However they are worded, all statements below give machine-learned estimates of the named method's results, not calculations or measurements. Some random noise has been added.

Modelling one Sb atom in place of a host Ge atom located at the Ge(001)/VSi2 boundary (remark: an idealized interface) with ML-r2SCAN, one finds that the segregation energy (negative when the best interface site is more stable than a site inside the semiconductor) is -1.59 eV.
The best-site segregation energy for an interface between TiC and Ge(111) containing the As-on-Ge substitution (remark: an idealized interface), according to ML-r2SCAN, is -1.08 eV.
When Ca(001) on Ga2O3(100) (β-gallia structure) with a sheet density of 1.0e15 N atoms per cm² where the two meet (remark: not checked against measurements) is treated with ML-r2SCAN, the relaxed separation work (lower of the values for leaving the impurity on the film or on the substrate) is about 1.1 J/m2.
If you need the trap binding energy (last interstitial only, all species neutral, positive if trapped) for a vacancy with one S on neighbouring lattice sites in germanium with the Cr_i defect attached, ML-HSE06 gives about 2.7 eV.
